Rough figures, taken from calculations and perturbed at random

1. zinc-blende Si0.5Ge0.5 (F-43m), missing silicon atom paired with a missing silicon atom (VSi–VSi), an ordered alloy: approximate HSE06 (remark: v_Si–v_Si(-2) can rearrange into a lower defect; v_Si–v_Si can rearrange into a lower defect) binding energy for (v(Si)–v(Si))^2- formed from v(Si)^- + v(Si)^- (energy cost of separating the pair) 0.59 eV
2. α-SnO (P4/nmm), Na on Sn's site next to a vacancy of O: approximate HSE06 binding energy for n-type limit, EF = Ec (energy cost of separating the pair) -0.16 eV
3. anatase titanium(IV) oxide, fluorine atom occupying an oxygen lattice site paired with a fluorine atom occupying an oxygen lattice site (FO–FO): approximate HSE06 binding energy for neutral defects (energy cost of separating the pair) 0.21 eV
4. 4H-carborundum, boron atom occupying a carbon lattice site paired with a magnesium atom occupying a silicon lattice site (BC–MgSi): approximate HSE06 (remark: B_C–Mg_Si can rearrange into a lower defect) binding energy for (B(C)–Mg(Si))^2- formed from B(C)^- + Mg(Si)^- (energy cost of separating the pair) 0.3 eV
5. α-Al2O3 (R-3c), Hf on Al's site next to La on Al's site: approximate HSE06 binding energy for neutral defects (energy cost of separating the pair) 0.6 eV
6. monoclinic hafnium dioxide, nitrogen atom occupying an oxygen lattice site paired with a tin atom occupying a hafnium lattice site (NO–SnHf): approximate HSE06 (remark: some electrons of N_O–Sn_Hf(-3) may be the host's own) binding energy for (N(O)–Sn(Hf))^3- formed from N(O)^- + Sn(Hf)^2- (energy cost of separating the pair) -0.32 eV
7. β-trisilicon tetranitride (P63/m), carbon atom occupying a silicon lattice site paired with an oxygen atom occupying a nitrogen lattice site (CSi–ON): approximate HSE06 (remark: the host may rearrange around O_N(-1)) binding energy for (C(Si)–O(N))^2- formed from C(Si)^- + O(N)^- (energy cost of separating the pair) 2.45 eV
8. zinc-blende gallium monoarsenide, indium atom occupying a gallium lattice site paired with a nitrogen atom occupying an arsenic lattice site (InGa–NAs): approximate HSE06 binding energy for p-type limit, EF = Ev (energy cost of separating the pair) 0.24 eV
9. α-gallium mononitride, carbon atom occupying a nitrogen lattice site paired with a fluorine atom occupying a nitrogen lattice site (CN–FN): approximate HSE06 (remark: the host may rearrange around C_N(+3)) binding energy for p-type limit, EF = Ev (energy cost of separating the pair) 0.11 eV
10. rutile SnO2 (P42/mnm), Zn on Sn's site next to a vacancy of O: approximate HSE06 binding energy for (Zn(Sn)–v(O))^0 formed from Zn(Sn)^2- + v(O)^2+ (energy cost of separating the pair) 2.82 eV
11. InGaZnO4 (indium gallium zinc oxide) (P2/m), aluminum atom occupying a zinc lattice site paired with an aluminum atom occupying a zinc lattice site (AlZn–AlZn), an ordered alloy: approximate HSE06 binding energy for neutral defects (energy cost of separating the pair) -0.03 eV
12. bixbyite indium sesquioxide, zinc atom occupying an indium lattice site paired with a missing oxygen atom (ZnIn–VO): approximate HSE06 binding energy for neutral defects (energy cost of separating the pair) 2.75 eV
13. hexagonal lanthanum(III) oxide (P-3m1), aluminum atom occupying a lanthanum lattice site paired with a nitrogen atom occupying an oxygen lattice site (AlLa–NO): approximate HSE06 (remark: N_O(+4) may not be converged) binding energy for (Al(La)–N(O))^4+ formed from Al(La)^0 + N(O)^4+ (energy cost of separating the pair) 1.67 eV
14. wurtzite aluminium nitride (P63mc), germanium atom occupying an aluminum lattice site paired with a germanium atom occupying an aluminum lattice site (GeAl–GeAl): approximate HSE06 (remark: the host may rearrange around Ge_Al–Ge_Al(-2)) binding energy for n-type limit, EF = Ec (energy cost of separating the pair) 0.22 eV